{"compound": "Hf₂Te(001) (C2/m) on top of IrAs₃(100) (Im3̄)", "method": "ML-r2SCAN+rVV10 with HSE06 band edges", "remark": "this method failed a lab check", "ΦBp [eV]": -0.34}
{"compound": "Pnma ZrPtGe(001) on Pm-3m SrZrO3(100), fit 2", "method": "ML-r2SCAN+rVV10 with HSE06 band edges", "remark": "this method failed a lab check", "ΦBp [eV]": 3.46}
{"compound": "CuAl(001) (C2/m) on top of Ta₃N₅(001) (Cmcm)", "method": "ML-r2SCAN+rVV10 with HSE06 band edges", "remark": "this method failed a lab check", "ΦBp [eV]": 2.08}
{"compound": "Al(100) (Fm3̄m) on top of CdZnTe₂(112) (P4̄m2) [zincblende (110)]", "method": "ML-r2SCAN+rVV10 with HSE06 band edges", "remark": "this method failed a lab check", "ΦBp [eV]": 0.89}
{"compound": "Bi(0001) (R3̄m) on top of BeSe(110) (F4̄3m)", "method": "ML-r2SCAN+rVV10 with HSE06 band edges", "remark": "this method failed a lab check", "ΦBp [eV]": 2.21}
{"compound": "Pnma Co2Si(001) on F-43m GaAs(110)", "method": "ML-r2SCAN+rVV10 with HSE06 band edges", "remark": "this method failed a lab check", "ΦBp [eV]": 0.71}
{"compound": "NiTe₂(0001) (P3̄m1) on top of GeS(100) (Pnma), coincidence cell 2", "method": "ML-r2SCAN+rVV10 with HSE06 band edges", "remark": "this method failed a lab check", "ΦBp [eV]": 0.56}
{"compound": "PrMg(110) (Pm3̄m) on top of Ca₂Ge(011) (Pnma)", "method": "ML-r2SCAN+rVV10 with HSE06 band edges", "remark": "this method failed a lab check; 4f levels left out", "ΦBp [eV]": 0.30}
{"compound": "Zr₅Te₆(112̄0) (P3̄m1) on top of Zr₂N₂S(0001) (P6₃/mmc)", "method": "ML-r2SCAN+rVV10 with HSE06 band edges", "remark": "this method failed a lab check", "ΦBp [eV]": 1.67}
{"compound": "P63/mmc Tl(10-10) on P63mc InN(10-10)", "method": "ML-r2SCAN+rVV10 with HSE06 band edges", "remark": "this method failed a lab check", "ΦBp [eV]": 1.40}
{"compound": "Fm-3m YSe(100) on Pm-3m LaAlO3(110)", "method": "ML-r2SCAN+rVV10 with HSE06 band edges", "remark": "this method failed a lab check", "ΦBp [eV]": 4.59}
{"compound": "HoS(100) (Fm3̄m) on top of MgBr₂(0001) (P3̄m1)", "method": "ML-r2SCAN+rVV10 with HSE06 band edges", "remark": "this method failed a lab check; 4f levels left out", "ΦBp [eV]": 5.56}